Q: What does ML-DFT-r2SCAN give for Hf₅VMo₁₂N₆ in P4/mmm, #123?
A: The ħω_p (r²SCAN) is 4.3 eV.

Q: What does ML-r2SCAN+rVV10 give for 2L-Ta₂S (remark: this method failed a lab check)?
A: The energy per unit area required to separate the layers is 0.62 J/m^2.

Task: estimate the ML-DFT-r2SCAN result for amorphous Te–Ta–O (24.7 at.% Te, 7.4 at.% Ta and 67.9 at.% O) (remark: a learned potential made the glass).
Answer: static relative permittivity 24

Q: What does ML-r2SCAN+rVV10 with HSE06 band edges give for Co(0001) on LaGaO3(120) (orthorhombic perovskite structure)?
A: The E_c − E_F at the interface is 2.4 eV.